These calculated values have been blurred a little, so none is exact.

Turning to the N$_{O}$–C$_{O}$ complex in α-quartz SiO$_2$, the approximate PBE0 binding energy of the complex for (C$_{O}$–N$_{O}$)$^{+}$ from C$_{O}^{+}$ + N$_{O}^{0}$ (positive = bound) amounts to about 4.56 eV.
Approximate HSE06+SOC | AlSb/GaAs0.3125Sb0.6875 on InAs(001) | band offset CBM(GaAs$_{0.3125}$Sb$_{0.6875}$) − CBM(AlSb) | -0.49 eV
Here the 3D migration barrier for Pt interstitial migration in ordered zinc-blende GaInAs$_2$ (P$\bar{4}$m2, neutral charge state) is given by approximate HSE06 as 0.8 eV.
Within approximate r2SCAN, the work of separation W$_{sep}$ without relaxation for CrSi$_3$ on a-ZrO$_2$ (remark: a learned potential made the glass) comes to about 2.06 J m-2.
